At the ML-r2SCAN+rVV10 and r2SCAN level, GaInMgSe4 (I-4) shows a highest polar longitudinal frequency of 311 cm-1. At the ML-r²SCAN level, ordered In0.25Al0.75P (P-43m) shows a highest polar longitudinal frequency of 472 cm-1. According to ML-r2SCAN+U and HSE06, Y5W2S3O15 (P21/c) has a highest polar longitudinal frequency of 931 cm-1. At the ML-r²SCAN level, Ho2O2Se (P-3m1) shows a highest polar longitudinal frequency of 550 cm-1. At the ML-r²SCAN level, Mg2Sr3Si5SbP9 (P-1) shows a highest polar longitudinal frequency of 537 cm-1. At the ML-r2SCAN and r2SCAN+rVV10 level, BiZnBa2As (Cmc21) shows a highest polar longitudinal frequency of 200 cm-1. At the ML-r²SCAN level, SrSi4O9 (C2/m) shows a highest polar longitudinal frequency of 1197 cm-1. According to ML-r²SCAN, K5YP2OsCl4O10 (C2/c) has a highest polar longitudinal frequency of 1153 cm-1. According to ML-r²SCAN, potassium thioarsenite (P213) has a highest polar longitudinal frequency of 365 cm-1. At the ML-r2SCAN+rVV10 and r2SCAN level, RbMgI3 (Pnma) shows a highest polar longitudinal frequency of 246 cm-1. At the ML-r²SCAN level, Th4Ba4O11 (P1) shows a highest polar longitudinal frequency of 611 cm-1. At the ML-r²SCAN level, AlAg4F7 (P-1) shows a highest polar longitudinal frequency of 709 cm-1. At the ML-r2SCAN+rVV10 and r2SCAN level, Ba2OSe (P4/nmm) shows a highest polar longitudinal frequency of 432 cm-1. According to ML-r²SCAN, Ca2BiInO6 (P21/c) has a highest polar longitudinal frequency of 649 cm-1. At the ML-r2SCAN+rVV10 and r2SCAN level, CaSr2As2 (Ibam) shows a highest polar longitudinal frequency of 259 cm-1. At the ML-r²SCAN level, SnHgNaS3 (C2/c) shows a highest polar longitudinal frequency of 359 cm-1. According to ML-r2SCAN and r2SCAN+rVV10, RbSmS2 (R-3m) has a highest polar longitudinal frequency of 290 cm-1. According to ML-r²SCAN, As2Th2O9 (Cc) has a highest polar longitudinal frequency of 937 cm-1. According to ML-r2SCAN+rVV10 and r2SCAN, Na2Ba2Te2O (Immm) has a highest polar longitudinal frequency of 374 cm-1. According to ML-r2SCAN+rVV10 and r2SCAN, Sr2BiScS5 (P2/m) has a highest polar longitudinal frequency of 357 cm-1. At the ML-r2SCAN+rVV10 and r2SCAN level, C10H8FNO2S (P-1) shows a highest polar longitudinal frequency of 3222 cm-1. According to ML-r2SCAN and r2SCAN+rVV10, BaPTe3 (Cmm2) has a highest polar longitudinal frequency of 386 cm-1. At the ML-r2SCAN and HSE06 level, ReY3N7 (R-3) shows a highest polar longitudinal frequency of 996 cm-1. At the ML-r²SCAN level, SrTi6O13 (P-1) shows a highest polar longitudinal frequency of 875 cm-1.